Estimated by a model fitted to DFT

[surrogate HSE06] alpha-quartz SiO2 [P3221], nearest-neighbor pair of P in place of one Si atom and a Be_Si substitution (remark: shallow levels aren't counted): location of ε(+1/0) above the valence band edge = 1.08 eV
[surrogate HSE06] bulk hexagonal BN, first-neighbour pair formed by Cu at a site normally held by B and the O-on-N substitution (remark: shallow levels aren't counted): ε(0/-1) − E_V = 1.83 eV
[ML-HSE06] rutile TiO2, complex of the C_O substitutional defect and a single F atom replacing O at nearest-neighbour separation: pair binding energy at total charge -1 = 0.15 eV
[ML-predicted HSE06] monoclinic zirconium dioxide [P21/c, monoclinic], Li at the Zr position paired with a vanadium interstitial defect: binding energy (positive if they attract) (Fermi level at the conduction band's bottom) = 0.37 eV
[estimated r2SCAN] GaN [P63mc], Co on interstitial sites carrying total charge +3, wurtzite: hopping barrier for long-range diffusion = 1.98 eV
[surrogate HSE06] monoclinic HfO2, F on O's site next to Mn on Hf's site: fixed-charge binding energy (q = +1) = 0.2 eV
[ML-HSE06] wurtzite AlN, 1NN complex of the Ti-on-Al substitution with interstitial K: defect-pair binding energy for Ti_Al(+1) + K_i(+1) → Ti_Al–K_i(+2) = -0.36 eV
[ML-HSE06] c-Si, substitutional P on the Si site with one Fe atom in an interstitial position as its nearest neighbour (remark: shallow levels aren't counted): transition level for +2/+1 relative to the VBM = 0.28 eV
[ML-predicted hybrid DFT (HSE06)] HfSiO₄ (hafnium silicate) [I4₁/amd, no. 141], defect pair of tantalum replacing silicon and interstitial vanadium (remark: shallow levels aren't counted): transition level above valence band (+3/+2) = 2.99 eV
[ML-predicted r2SCAN] θ-Al2O3, -1 state of Nb(Al) diffusing via V(Al): hopping barrier for long-range diffusion = 2.83 eV
[ML-HSE06] quartz-type GeO2, V_O-Cu_i complex (remark: shallow levels aren't counted): ε(+1/-1) above the valence band maximum = 4.57 eV
[ML-predicted HSE06] rock-salt MgO, Cd-on-Mg substitution directly beside Sr at a site normally held by Mg (remark: shallow levels aren't counted): ε(+2/+1) − E_V = 0.02 eV
[ML-predicted HSE06] InGaZnO4 [P2/m], 1NN complex of the Y-on-Ga substitution with Si occupying one Ga site, an ordered alloy: binding energy (positive if they attract) (Fermi level at the valence band's top) = 0.1 eV
[estimated HSE06] garnet Y3Al5O12, +1 state of Br atom at an interstitial site: migration barrier = 1.18 eV
[ML-predicted HSE06] zinc-blende GaAs [F-43m], Hf_Ga substitution paired with an O atom occupying an As site (remark: shallow levels aren't counted): transition level above valence band (+2/0) = 0.43 eV
[surrogate HSE06] Si2N2O, Cu(i) carrying total charge -1, orthorhombic: kinetic barrier to long-range diffusion = 0.41 eV